Crystal & Space group & System & Method & Remark & Result \\
\hline
barium pyrovanadate & C2/m, no. 12 & neutral O-site vacancy, O-rich & ML-r²SCAN & - & E$_{f}$ 5.1 eV \\
a-Ge–Si–Se (7 at.% Ge, 42 at.% Si and 51 at.% Se) & - & - & ML-r2SCAN+rVV10 & a learned potential made the glass & formation energy per atom (E$_{form}$) -0.2 eV/atom \\
Cs$_{2}$GeH$_{2}$O$_{14}$P$_{4}$ & P$\bar{1}$, no. 2 & - & ML-r²SCAN & - & modulus of elasticity in shear 19 GPa \\
Ga$_{2}$IrTi$_{3}$(100) & C2/c, no. 15 & - & ML-r²SCAN & - & work function Φ 4.1 eV \\
In$_{3}$MnPt$_{2}$Sc$_{3}$ & P$\bar{6}$2m, no. 189 & - & ML-r²SCAN & - & electron-phonon resistivity at 300 K 58 μΩ cm \\
CuGdS$_{2}$ & P2$_{1}$/c, no. 14 & - & ML-HSE06 & - & high-frequency dielectric constant 7.6 \\
Ni$_{3}$Sb on a GaSb (110) substrate & - & - & ML-r2SCAN with HSE06 band edges & this method failed a lab check & Schottky barrier to the conduction band 0.3 eV \\
NO$_{16}$SbSi$_{18}$ & Pm, no. 6 & - & ML-r²SCAN & - & bulk modulus B$_{0}$ 53 GPa \\